ML-r²SCAN with HSE06 band edges predicts that a HfRh/SiGe (110) stack (remark: this method failed a lab check) has an n-type SBH of 0.65 eV. ML-r²SCAN+U predicts that orthorhombic K3CoO4 (space group No. 42) (temp. 300 K) has a κ_L (isotopically pure) of 1.26 W/m·K.